Estimates, from a fitted model

Columns: ML-estimated band-gap energy [electron-volts]; ML-estimated thermal conductivity [W/(cm K)]; ML-estimated highest phonon frequency [cm⁻¹]; ML-estimated formation energy [eV atom⁻¹]
Ba5Gd8Cu4O21: 2.3, 0.0187, 660, -3.02
CaCuSF: 3.2, 0.0199, 360, -2.29
Rb1.66Li0.34TeWO6: 3.8, 0.0091, 960, -1.96
ZnAgP: 0.8, 0.0175, 280, -0.18
NaLiAs1.8Bi0.2S4 (P1, No. 1): 1.8, 0.0090, 440, -0.68
Li2Si2PdS7: 2.1, 0.0252, 610, -0.89
SbNO: 2.6, 0.059, 940, -0.48
Ba4AlAgSe6: 2.7, 0.0065, 320, -1.80
Cs2Ti3Se4: 0.9, 0.0139, 300, -1.31
RbMo2O6: 2.3, 0.0237, 990, -2.09
Cl6Cs2KTm: 6.9, 0.0080, 280, -2.51
La2SnS5: 1.5, 0.0134, 340, -1.76
Li0.96Na0.04VCuO4: 2.2, 0.0256, 880, -2.02
Ba9Mg2Ge5O9: 1.0, 0.0107, 590, -2.20
Cs0.97Rb0.03Li2BS3: 4.0, 0.0103, 980, -1.23
PrCdAsS: 1.4, 0.0194, 260, -1.32